| crystal | space group | system | method | defect formation enthalpy ΔH$_f$ [eV] |
|---|---|---|---|---|
| VNbC | C2/m | Vac$_{C}^{0}$ defect, C-rich | ML-r2SCAN | 2.71 |
| La$_4$SiAs$_2$Se | P2/m | V$_{As}^{0}$ defect, As-rich | ML-r2SCAN+rVV10 | 3.64 |
| Al$_5$BeMg$_9$Cu$_5$Te$_{20}$ | I$\bar{4}$ | V$_{Te}^{0}$ defect, Te-rich | ML-r2SCAN+rVV10 | 3.36 |
| Ag$_2$Pd$_8$Sc | C2/m | V$_{Ag}^{0}$ defect, Ag-rich | ML-r2SCAN | 1.32 |
| Re$_2$SrBa$_3$O$_9$ | P$\bar{3}$m1 | V$_{Re}^{0}$ defect, Re-rich | ML-r2SCAN | 2.24 |
| Ru$_4$Li$_3$O$_{12}$ | Im$\bar{3}$ | V$_{O}^{0}$ defect, O-rich | ML-r2SCAN | 2.04 |
| RbBe2B2O4(BO3) | Pmn21 | neutral O vacancy, O-rich | ML-r2SCAN | 6.39 |
| MgPdZn | Cmcm | neutral Pd vacancy, Pd-rich | ML-r2SCAN | 1.90 |
| Bi$_2$LaLi | P4/nmm | V$_{La}^{0}$ defect, La-rich | ML-r2SCAN+rVV10 | 4.99 |
| Sr4LiCu10Ni5 | P-62m | neutral Li vacancy, Li-rich | ML-r2SCAN | 0.84 |
| EuRbSiS$_4$ | P2$_1$2$_1$2$_1$ | V$_{Rb}^{0}$ defect, Rb-rich | ML-r2SCAN+rVV10 | 4.35 |
| ULiKS$_3$ | P1 | V$_{S}^{0}$ defect, S-rich | ML-r2SCAN+rVV10 | 3.91 |
| Cu$_2$YB | P6$_2$22 | V$_{Y}^{0}$ defect, Y-rich | ML-r2SCAN | 3.40 |
| MgNbO3 | Cmcm | neutral O vacancy, O-rich | ML-r2SCAN+U | 6.03 |
| Ga$_{13}$Fe$_3$ | R3c | V$_{Ga}^{0}$ defect, Ga-rich | ML-r2SCAN | 0.22 |
| Ti$_7$Lu$_8$N$_6$ | P$\bar{3}$1m | V$_{N}^{0}$ defect, N-rich | ML-r2SCAN | 4.68 |
| Hf$_2$BaN$_3$ | P$\bar{3}$m1 | V$_{N}^{0}$ defect, N-rich | ML-r2SCAN | 3.69 |
| LaHfZrN3 | P21/m | neutral N vacancy, N-rich | ML-r2SCAN | 3.88 |
| ZnAgBa$_2$ | R3m | V$_{Zn}^{0}$ defect, Zn-rich | ML-r2SCAN | 0.46 |
| SnPt$_{12}$Y$_3$ | P4/mmm | V$_{Y}^{0}$ defect, Y-rich | ML-r2SCAN | 5.46 |
| Ti$_2$YN$_3$ | P$\bar{3}$m1 | V$_{N}^{0}$ defect, N-rich | ML-r2SCAN | 3.20 |
| WFePt6 | C2/m | neutral Pt vacancy, Pt-rich | ML-r2SCAN | 1.49 |
| Au$_3$Sc$_2$Ge$_5$ | Ibam | V$_{Au}^{0}$ defect, Au-rich | ML-r2SCAN | 0.34 |
| Cr$_2$Pr$_2$C$_3$ | C2/m | V$_{C}^{0}$ defect, C-rich | ML-r2SCAN | 1.44 |